CuZn4 (C2/m) by ML-r2SCAN meta-GGA => interconnect figure of merit ρλ 9.3 ×10⁻¹⁶ Ω m²
Sr2ZrNbO6 (Fm-3m) by ML-r2SCAN meta-GGA => interconnect figure of merit ρλ 20.7 ×10⁻¹⁶ Ω m²
NbMnSi (Pnma) by ML-r2SCAN meta-GGA => interconnect figure of merit ρλ 33.6 ×10⁻¹⁶ Ω m²
LaYPd3Rh3 (I4/m) by ML-r2SCAN meta-GGA => interconnect figure of merit ρλ 16.9 ×10⁻¹⁶ Ω m²
TiPd3 (Pm-3m) by ML-r2SCAN meta-GGA => interconnect figure of merit ρλ 30.6 ×10⁻¹⁶ Ω m²
VMo3 (Cmcm) by ML-r2SCAN meta-GGA => interconnect figure of merit ρλ 8.2 ×10⁻¹⁶ Ω m²
MoCrB2 (I41md) by ML-r2SCAN meta-GGA => interconnect figure of merit ρλ 19.7 ×10⁻¹⁶ Ω m²
CuNi2Te3 (R-3m) by ML-r²SCAN+rVV10 => interconnect figure of merit ρλ 19.0 ×10⁻¹⁶ Ω m²